Neural-network predictions for materials that may not exist (not calculations).

We ran ML-r2SCAN+rVV10 on a Ge(100) (Fd-3m)/GaSe(0001) (P-6m2) stack (remark: this method failed a lab check) and found that its work of separation is 0.33 J/m².
We ran ML-r2SCAN+rVV10 on a NiF2(110) (P42/mnm)/PbClF(001) (P4/nmm) stack (remark: this method failed a lab check) and found that its work of separation is 0.51 J/m².
We ran ML-r2SCAN+rVV10 on a HfO2(101) (P42/nmc)/TaB2(0001) (P6/mmm) stack (remark: this method failed a lab check) and found that its work of separation is 2.52 J/m².
We ran ML-r2SCAN+rVV10 on a SrZn2As2(0001) (P-3m1)/Bi2GeTe4(0001) (R-3m) stack (remark: this method failed a lab check) and found that its work of separation is 0.42 J/m².
We ran ML-r2SCAN+rVV10 on a K2PtS2(011) (Immm)/Ba2Nb5O9(001) (P4/mmm) stack (remark: this method failed a lab check) and found that its work of separation is 0.95 J/m².
We ran ML-r2SCAN+rVV10 on Fm-3m Co2MnGe(111) on C2/m CuAl(001) (remark: this method failed a lab check) and found that its work of separation is 4.77 J/m².
When a PtCoO2(0001) (R-3m)/Ca3V2O8(100) (C2/m) stack is calculated with ML-r2SCAN+rVV10 (remark: this method failed a lab check), the work of separation is 2.08 J/m².
When a Ge2As2Te5(0001) (P-3m1)/ScAuSn(110) (F-43m) stack is calculated with ML-r2SCAN+rVV10 (remark: this method failed a lab check), the work of separation is 0.98 J/m².
When a MoSi2(101) (I4/mmm)/SrHBr(001) (P4/nmm) stack is calculated with ML-r2SCAN+rVV10 (remark: this method failed a lab check), the work of separation is 0.25 J/m².
We ran ML-r2SCAN+rVV10 on a BaMg2Sb2(0001) (P-3m1)/GaN(110) (F-43m) stack (remark: this method failed a lab check) and found that its work of separation is 1.34 J/m².
When Pm-3n V3Si(100) on P-3m1 Mg3Sb2(10-11) is calculated with ML-r2SCAN+rVV10 (remark: this method failed a lab check), the work of separation is 1.96 J/m².
We ran ML-r2SCAN+rVV10 on a NbRh3(100) (Pm-3m)/Ca3VN3(100) (Cmcm) stack (remark: this method failed a lab check) and found that its work of separation is 1.89 J/m².
When a BN(0001) (P63/mmc)/BaSnO3(110) (Pm-3m) stack is calculated with ML-r2SCAN+rVV10 (remark: this method failed a lab check), the work of separation is 0.41 J/m².
When a ZnF2(100) (P42/mnm)/GeTe(100) (Fm-3m) stack is calculated with ML-r2SCAN+rVV10 (remark: this method failed a lab check), the work of separation is 0.33 J/m².
When a Ti9Se2(010) (Pbam)/Ga(111) (Fd-3m) stack is calculated with ML-r2SCAN+rVV10 (remark: this method failed a lab check), the work of separation is 1.98 J/m².
When R-3m B6O(01-12) on R3m KBrO3(11-20) is calculated with ML-r2SCAN+rVV10 (remark: this method failed a lab check), the work of separation is 2.78 J/m².